Surrogate-model predictions

formula & method & remark & W_sep [J/m²] \\
\hline
P6222 TaGe2(10-10) on I41/a CaWO4(112) & ML-r2SCAN+rVV10 & this method failed a lab check: work of separation & 1.13 \\
LiC(101) [Immm] grown on AgScSe2(10-10) [P-3m1] & ML-r2SCAN+rVV10 & - & 0.4 \\
MoS2(0001) [P63/mmc] grown on CaMg2Sb2(0001) [P-3m1] & ML-r2SCAN+rVV10 & - & 0.43 \\
TiSe(10-10) [P63/mmc] grown on TiSb2(101) [I4/mcm] & ML-r2SCAN+rVV10 & - & 1.1 \\
PrCd(100) [Pm-3m] grown on Pd(110) [Fm-3m] & ML-r2SCAN+rVV10 & - & 4.58 \\
In2O3(110) (bixbyite structure) with a K(110) overlayer & ML-r2SCAN+rVV10 & this method failed a lab check: a work of adhesion's change between two substrates & 1.26 \\
Mo5Si3(101) (W5Si3 type) with a La(001) overlayer & ML-r2SCAN+rVV10 & this method has passed no lab check, and failed one on pairs that react & 3.29 \\
Nb3Se4(11-20) [P63/m] grown on PdGe(101) [Pnma] & ML-r2SCAN+rVV10 & - & 1.21 \\
Fm-3m Pb(111) on F-43m CdSe(110) & ML-r2SCAN+rVV10 & this method failed a lab check: work of separation & 0.5 \\
Zr3Si(100) [P42/n] grown on Mg(0001) [P63/mmc] & ML-r2SCAN+rVV10 & - & 2.06 \\
NdPdBi(110) [F-43m] grown on BaSnO3(110) [Pm-3m] & ML-r2SCAN+rVV10 & - & 1.94 \\
Cu3Au(111) on VSi2(0001) (C40 structure) & ML-r2SCAN+rVV10 & this method has passed no lab check, and failed one on pairs that react & 3.13 \\
HfGe2(010) [Cmcm] grown on Sr3SnO(100) [Pm-3m] & ML-r2SCAN+rVV10 & - & 2.05 \\
Rh2S3(100) [Pbcn] grown on CdSnAs2(100) [I-42d] & ML-r2SCAN+rVV10 & - & 0.89 \\
ScS(100) [Fm-3m] grown on Pt3Ge2(101) [Pnma] & ML-r2SCAN+rVV10 & - & 1.85 \\
Mo2N(001) [I41/amd] grown on InTe(110) [Fm-3m] & ML-r2SCAN+rVV10 & - & 1.97 \\
Ta2AlC(0001) [P63/mmc] grown on Pt2Ge3(100) [Pnma] & ML-r2SCAN+rVV10 & - & 4.08 \\
Mo3Ga(110) [Pm-3n] grown on MgBr2(0001) [P-3m1] & ML-r2SCAN+rVV10 & this method failed a lab check: work of separation & 0.51 \\
Sb2Te(0001) [P-3m1] grown on La2BiO2(101) [I4/mmm] & ML-r2SCAN+rVV10 & - & 0.93 \\
Pa(110) [I4/mmm] grown on Sb2S3(100) [Pnma] & ML-r2SCAN+rVV10 & this method failed a lab check: work of separation & 3.29 \\
Hf5Si3(10-11) [P63/mcm] grown on Nb2AlC(10-10) [P63/mmc] & ML-r2SCAN+rVV10 & - & 2.81 \\
YCo5(10-10) [P6/mmm] grown on NiTe2(0001) [P-3m1] & ML-r2SCAN+rVV10 & - & 2.37 \\
SiTe2(0001) [P-3m1] grown on Mo2N(101) [I41/amd] & ML-r2SCAN+rVV10 & - & 2.87 \\
Fm-3m ThSe(100) on Pm-3m HoMg(100) & ML-r2SCAN+rVV10 & - & 1.41 \\
FeCo(110) [Pm-3m] grown on RbDyS2(0001) [R-3m] & ML-r2SCAN+rVV10 & this method failed a lab check: work of separation & 0.39 \\
WO3(010) (monoclinic tungsten trioxide type) with a Co(0001) overlayer & ML-r2SCAN+rVV10 & this method failed a lab check: a work of adhesion's change between two substrates & 1 \\
HfW2(111) [Fd-3m] grown on B6O(0001) [R-3m] & ML-r2SCAN+rVV10 & this method failed a lab check: work of separation & 5.56 \\
Pm-3m HfRu(111) on P63/mmc Ti2InN(0001) & ML-r2SCAN+rVV10 & - & 4.72 \\
MgSiAs2(110) [I-42d] grown on SrGa4O7(110) [C2/c] & ML-r2SCAN+rVV10 & - & 1.55 \\
NiSi(001) [Pnma] grown on ThNi2(10-10) [P6/mmm] & ML-r2SCAN+rVV10 & - & 4.3 \\
HfIr3(111) [Pm-3m] grown on V2GaC(0001) [P63/mmc] & ML-r2SCAN+rVV10 & - & 6.56 \\
TiTc(100) [Pm-3m] grown on Tm2O2S(01-11) [P-3m1] & ML-r2SCAN+rVV10 & this method failed a lab check: work of separation & 2.23 \\